Note: every value here is a machine-learned estimate of the named method's result; none was calculated or measured. Some random noise has been added.

Evaluating the work of separation for an overlayer of Sn(100) on LaGaO₃(120) (orthorhombic perovskite structure) with F impurities at 1.4e15 cm⁻² at the buried interface (remark: this method failed a lab check: a work of adhesion's change between two substrates) with estimated r²SCAN+rVV10 gives 1.4 J/m2.
Evaluating the interfacial work of separation for an interface holding an amount of Cl equivalent to 0.43 ML between Pt(111) and TiSi-terminated Ti₅Si₃(0001) (Mn5Si3 structure) (remark: this method has passed no lab check, and failed one on pairs that react) with estimated r²SCAN+rVV10 gives 0.8 J/m2.
The estimated r²SCAN value of the impurity-modified work of separation for the Pd(001)/YTaO₄(010) (M′-fergusonite structure) interface with Cl at a dose of 1.3e15 cm^-2 (remark: not checked against measurements) is 0.08 J/m2.
In the estimated r²SCAN+rVV10 description of an overlayer of Mg(0001) on YOF(0001) (rhombohedral oxyfluoride structure) with 4.6 atoms of F per square nanometre at the buried interface (remark: this method failed a lab check: a work of adhesion's change between two substrates), the relaxed work of separation is 0.6 J/m2.
The estimated r²SCAN+rVV10 prediction for the relaxed work of separation of Sn(100) on TiSi₂(001) (C54 structure) with 1.25 ML of O trapped beneath the film (remark: this method has passed no lab check, and failed one on pairs that react) is 0.5 J/m2.
[estimated r²SCAN+rVV10] The work of separation for the Cr(110)/Pd₂Si(101̄1) (Fe2P structure) junction incorporating 0.43 ML of Cl (remark: this method has passed no lab check, and failed one on pairs that react) is about 0.4 J/m2.
For the relaxed separation work for the Pd(111)/PdCoO₂(011̄2) (delafossite structure) interface with 9.7 atoms of P per square nanometre (remark: not checked against measurements), the estimated r²SCAN value is 1.3 J/m2.
The predicted relaxed interfacial work of separation for the interface between Pt(111) and TiSi-terminated Ti₅Si₃(0001) (Mn5Si3 structure) containing 6.3e14 atoms/cm² of C (remark: this method has passed no lab check, and failed one on pairs that react), using estimated r²SCAN+rVV10, is about 3.31 J/m2.
